crystal, symmetry, case, functional, remark, result
cubic Mg(BeH4)3, "Fm-3c, cubic", -, ML-DFT-r2SCAN, -, effective mass of electrons 0.7 m_e
a-SbTeSeS (atomic ratio Sb:Te:Se:S = 24:8:41:27), -, -, ML-r2SCAN+rVV10, a learned potential made the glass, ρ 4.5 g/cm^3
LaB6(111) with a V(110) overlayer, -, -, ML-r2SCAN+rVV10, this method failed a lab check, interfacial work of separation 3.6 J/m²
amorphous Nd0.8Ta0.2O1.7 on GaN, -, -, ML-r2SCAN with hybrid band edges, a learned potential made the glass; this method failed a lab check; 4f levels left out, electron injection barrier 1.6 eV
"GeAsSe(001) [Pnna]/Si(110) [Fd-3m] interface, fit 2", -, -, ML-r2SCAN+rVV10 with HSE06 band edges, -, valence band offset E_v(GeAsSe) − E_v(Si) -0.5 eV
junction between SrxPb1−xZrO3 (x = 0.5) and SrSnO3 on PbHfO3(001), -, -, an ML model of a dielectric-dependent hybrid with spin–orbit coupling, this method failed a lab check, conduction band offset E_c(SrSnO3) − E_c(Sr0.5Pb0.5ZrO3) -1.7 eV
"HfO2 with an YSb overlayer, with 2 O/nm² at the interface", -, -, ML-DFT-r2SCAN, a learned potential made the glass, unrelaxed W_ad 2.8 J/m²
junction between ZnxCd1−xSe (x = 0.5625) and GaAs1−xSbx (x = 0.125) on In0.6875Ga0.3125P(001), -, -, ML-HSE06 with spin–orbit coupling, this method failed a lab check, valence band offset E_v(Zn0.5625Cd0.4375Se) − E_v(GaAs0.875Sb0.125) -1.0 eV
P63/mmc WSe2(0001) on P63/mmc Ru(10-10), -, -, ML-r2SCAN+rVV10, this method failed a lab check, interfacial work of separation 1.4 J/m²
cubic Si3P2H6, "I2_13, cubic", -, ML-DFT-r2SCAN, -, predicted bandgap 4.5 eV
Mo, Im-3m, dilute Cu solute, ML-DFT-r2SCAN, -, solution energy E_sol (elemental solute reference) 1.1 eV
tetragonal NaNi6In13, "I-4m2, tetragonal", "In/Na site exchange, charge: 0", ML-DFT-r2SCAN, -, defect formation energy E_form of a closely spaced antisite pair 0.8 eV
orthorhombic YWFe11, "Imm2, orthorhombic", -, ML-DFT-r2SCAN, -, ħω_p 2.6 eV
triclinic La2NdGa3O9, "P1, triclinic", -, ML-DFT-r2SCAN, -, m_h 2.4 m_e
NbB2, P6/mmm, "B migration by the vacancy mechanism, path: the easiest", ML-r2SCAN on a learned potential's paths, -, migration barrier 1.4 eV
PdTe on an InP(100) substrate, -, -, ML-DFT-r2SCAN, -, interface energy E_int 0.5 J/m²
B1 RaS, -, -, ML-DFT-r2SCAN, -, m_h 1.0 m_e
a-Ti28.3Si8.9O39.6N23.2, -, -, an ML model of a learned potential, -, ρ 4.1 g/cm^3
orthorhombic CsLaZnTe3, "Cmcm, orthorhombic", gold substituting for zinc, "an ML model of the study of a defect (r2SCAN, against HSE06's band edges, with one trapped carrier's self-interaction removed)", further charges may be stable, "defect formation energy for a midgap Fermi level, minimized over the allowed atomic chemical potentials 0.1 eV"
Hf2N, P42/mnm, "neutral Hf vacancy, Hf-rich", ML-DFT-r2SCAN, -, formation energy 3.7 eV
tetragonal Hf5TaRu4, "P4/mmm, tetragonal", -, ML-DFT-r2SCAN, -, ħω_p 3.9 eV
rhombohedral Cs4NbSbS3, "R3m, rhombohedral", -, ML-r2SCAN+rVV10, -, predicted bandgap 1.6 eV
triclinic C14H13N5O5, "P-1, triclinic", "missing hydrogen atom, growth conditions giving the lowest defect formation energy", ML-r2SCAN with HSE06 band edges, further charges may be stable, energy of defect formation with the Fermi level at the gap centre 1.2 eV
tetragonal Tc4N, "P4, tetragonal", -, ML-DFT-r2SCAN, -, predicted bandgap 0.0 eV